# ML estimates for known or invented materials

We ran ML-r2SCAN meta-GGA on K3Cu4Si9Ir6 (P3m1) and found that its bulk modulus is 75 GPa.
We ran ML-r2SCAN meta-GGA on Y<sub>6</sub>NiSn<sub>2</sub> (P-62m) and found that its bulk modulus is 61 GPa.
We ran ML-r2SCAN meta-GGA on Mn<sub>6</sub>VMo<sub>5</sub> (Immm) and found that its bulk modulus is 148 GPa.
We ran ML-r²SCAN+rVV10 on Th<sub>8</sub>MgPb<sub>3</sub>O<sub>18</sub>F<sub>4</sub> (P-1) and found that its bulk modulus is 103 GPa.
When HfPdZnIn (F-43m) is calculated with ML-r2SCAN meta-GGA, the bulk modulus is 136 GPa.
We ran ML-r2SCAN meta-GGA on Mg2BeCu2P2Se9 (P21/c) and found that its bulk modulus is 41.1 GPa.
We ran ML-r2SCAN meta-GGA on ZnHf<sub>3</sub>Au<sub>2</sub> (Cmmm) and found that its bulk modulus is 141 GPa.
When HfZnNi<sub>8</sub>P<sub>4</sub> (I-4) is calculated with ML-DFT (PBEsol), the bulk modulus is 203 GPa.
We ran ML-r2SCAN meta-GGA on Sc<sub>3</sub>Nb<sub>2</sub>Si<sub>4</sub> (P2<sub>1</sub>/c) and found that its bulk modulus is 136 GPa.
When Ba<sub>2</sub>V<sub>3</sub>Cu<sub>2</sub>O<sub>10</sub> (R-3m) is calculated with ML-r2SCAN meta-GGA, the bulk modulus is 111 GPa.
When MnMoSe<sub>4</sub> (Cm) is calculated with ML-r²SCAN+rVV10, the bulk modulus is 39.6 GPa.
When Cu<sub>2</sub>Sn<sub>5</sub>NO<sub>4</sub>F<sub>17</sub> (P-1) is calculated with ML-r²SCAN+rVV10, the bulk modulus is 34.8 GPa.
When Ti<sub>2</sub>BiO (Cmcm) is calculated with ML-r2SCAN meta-GGA, the bulk modulus is 71 GPa.
When Ba<sub>4</sub>PS<sub>2</sub> (Cmcm) is calculated with ML-DFT-LDA, the bulk modulus is 37.4 GPa.
We ran ML-r2SCAN meta-GGA on Mo<sub>2</sub>CoNi<sub>6</sub> (C2/m) and found that its bulk modulus is 242 GPa.
When Co3AlSi3 (Ia-3d) is calculated with ML-r2SCAN meta-GGA, the bulk modulus is 207 GPa.
When Pd<sub>4</sub>BeI (I4/mmm) is calculated with ML-r2SCAN meta-GGA, the bulk modulus is 49.1 GPa.
When BaSrCa2Se4 (P2/m) is calculated with ML-r2SCAN meta-GGA, the bulk modulus is 46.2 GPa.
We ran ML-r2SCAN meta-GGA on SrSi<sub>4</sub>Bi<sub>4</sub>Ru<sub>6</sub>Rh (P6/mmm) and found that its bulk modulus is 110 GPa.
We ran ML-r²SCAN+U on La2MoO5 (I4/m) and found that its bulk modulus is 135 GPa.
We ran ML-r²SCAN+rVV10 on MnGa<sub>2</sub>TeSe<sub>3</sub> (P1) and found that its bulk modulus is 37.5 GPa.
When Yb<sub>6</sub>Al<sub>5</sub>Cu<sub>22</sub>B<sub>2</sub>Mo<sub>3</sub> (Pmmm) is calculated with ML-r2SCAN meta-GGA, the bulk modulus is 119 GPa.
When Sr<sub>2</sub>SiN<sub>2</sub> (Cmce) is calculated with ML-r2SCAN meta-GGA, the bulk modulus is 68 GPa.
When Sr<sub>4</sub>Th<sub>4</sub>O<sub>11</sub> (P1) is calculated with ML-r2SCAN meta-GGA, the bulk modulus is 108 GPa.